Machine-learning estimates for known or invented materials (not first-principles results)

With ML-r²SCAN and r²SCAN+rVV10, we obtain for BaAlAgS3 (P21/m) a lattice contribution to the static dielectric constant of 7.7.
Calculations on ZnBTe2AuS2 (I-4) with ML-r²SCAN and r²SCAN+rVV10 yield a lattice contribution to the static dielectric constant of 2.93.
Calculations on Y11AuF36 (P1) with ML-r²SCAN and r²SCAN+rVV10 yield a lattice contribution to the static dielectric constant of 7.1.
With ML-DFT (r2SCAN), we obtain for NaAlSi2Se3O3 (C2/c) a lattice contribution to the static dielectric constant of 3.08.